Properties predicted by machine learning for real and hypothetical materials:

| compound | space group | case | method | work function [eV] |
|---|---|---|---|---|
| Mg2WB6 | P63/mmc | (10-13) surface | ML-r2SCAN | 4.16 |
| Sn5Ba6 | C2/m | (1 1 0) surface | ML-r2SCAN+rVV10 | 2.52 |